Surrogate-model predictions

rhombohedral lithium tantalate (No. 161), vacancy-mediated Se diffusion on the O sublattice, q=+2 / ML-r2SCAN / migration barrier: 2.4 eV
rhombohedral LAO (No. 167), Br$_\text{i}$ migration, q=+1 / estimated r2SCAN / migration barrier: 1.56 eV